In the case of Zn0.91Mg0.09Se, the room-temperature ML-estimated total thermal conductivity is 2.7 W m⁻¹ K⁻¹.
Bear in mind that ZnBi<sub>2</sub>Te<sub>4</sub> has an ML-estimated total thermal conductivity of 0.012 W/(cm K).